Machine-learning estimates, not calculations

estimated r2SCAN+rVV10 predicts that BaF$_2$ (110) [Fm$\bar{3}$m] on a ScPtSb (110) [F$\bar{4}$3m] substrate has a work of separation of 1.1 J/m^2.
estimated r2SCAN+rVV10 predicts that TaAs (103) [I4$_1$md] on a CrB$_4$ (100) [Pnnm] substrate has a work of separation of 3.33 J/m^2.
estimated r2SCAN+rVV10 gives Hf$_3$Si$_2$ (100) [P4/mbm] on a HfMo$_2$ (110) [Fd$\bar{3}$m] substrate a work of separation of 4.16 J/m^2.
estimated r2SCAN+rVV10 gives Ti$_3$Al (0001) [P6$_3$/mmc] on a LiNbO$_2$ (0001) [P6$_3$/mmc] substrate (remark: this method failed a lab check: work of separation) a work of separation of 1.02 J/m^2.
estimated r2SCAN+rVV10 gives PrCd (110) [Pm$\bar{3}$m] on a RaF$_2$ (111) [Fm$\bar{3}$m] substrate (remark: this method failed a lab check: work of separation) a work of separation of 0.75 J/m^2.
estimated r2SCAN+rVV10 predicts that MgAs$_4$ (100) [P4$_1$2$_1$2] on a Cu$_2$WS$_4$ (001) [I$\bar{4}$2m] substrate has a work of separation of 0.22 J/m^2.
estimated r2SCAN+rVV10 predicts that I4/mcm Ir3Si(101) on P6/mmm YCu5(11-21) has a work of separation of 4.06 J/m^2.
estimated r2SCAN+rVV10 predicts that CoAl (110) [Pm$\bar{3}$m] on a CuAu (101) [P4/mmm] substrate has a work of separation of 3.07 J/m^2.
estimated r2SCAN+rVV10 gives CoAl (100) [Pm$\bar{3}$m] on a GeO$_2$ (01$\bar{1}$1) [P3$_1$21] substrate (remark: this method failed a lab check: work of separation) a work of separation of 3.06 J/m^2.
estimated r2SCAN+rVV10 predicts that Ru (10$\bar{1}$1) [P6$_3$/mmc] on a CaWO$_4$ (001) [I4$_1$/a] substrate (remark: this method failed a lab check: work of separation) has a work of separation of 1.37 J/m^2.
estimated r2SCAN+rVV10 predicts that F-43m GaP(100) on Pm-3m K3AuO(110) has a work of separation of 0.99 J/m^2.
estimated r2SCAN+rVV10 gives PtSn (10$\bar{1}$0) [P6$_3$/mmc] on an IrSi (101) [Pnma] substrate a work of separation of 2.16 J/m^2.
estimated r2SCAN+rVV10 predicts that Ti (0001) [P6$_3$/mmc] on a Cu$_2$HgGeS$_4$ (103) [I$\bar{4}$2m] substrate (remark: this method failed a lab check: work of separation) has a work of separation of 3.79 J/m^2.
estimated r2SCAN+rVV10 gives Cu$_6$Sn$_5$ (110) [C2/c] on a TiAl (101) [P4/mmm] substrate a work of separation of 2.7 J/m^2.
estimated r2SCAN+rVV10 predicts that VN (100) [Fm$\bar{3}$m] on a ThRh$_3$ (100) [Pm$\bar{3}$m] substrate has a work of separation of 3.62 J/m^2.
estimated r2SCAN+rVV10 predicts that Pbca HfO2(010) on R-3m KLaO2(10-14) has a work of separation of 1.85 J/m^2.